Crystal & Theory & Remark & Work of separation [J/m²] \\
\hline
Fm-3m Cs₂PtCl₆(100) with a P-4m2 InGaAs₂(100) [zincblende (110)] overlayer & ML-r2SCAN+rVV10 & this method failed a lab check & 0.1 \\
Fm-3m CaO(100) with a Fm-3m Pt(100) overlayer & ML-r2SCAN+rVV10 & this method failed a lab check & 1.3 \\
I4/mcm CuAl₂(110) with a P6/mmm AlB₂(10-11) overlayer & ML-r2SCAN+rVV10 & this method failed a lab check & 2.1 \\
Ibam SiTe₂(010) with a Cmc2₁ Ge₂ON₂(110) overlayer & ML-r2SCAN+rVV10 & this method failed a lab check & 0.4 \\
Fddd SrN6(011) on F-43m BeS(110) & ML-r2SCAN+rVV10 & this method failed a lab check & 0.5 \\
Pm-3m TiRu(111) on Pm-3m ScRh3(111) & ML-r2SCAN+rVV10 & this method failed a lab check & 4.6 \\
F-43m InP(110) with a Pnma YCuS₂(100) overlayer, fit 2 & ML-r2SCAN+rVV10 & this method failed a lab check & 0.6 \\
I4/mmm Bi₂O₂Se(112) with a P4/mbm Nb₃B₂(100) overlayer & ML-r2SCAN+rVV10 & this method failed a lab check & 2.9 \\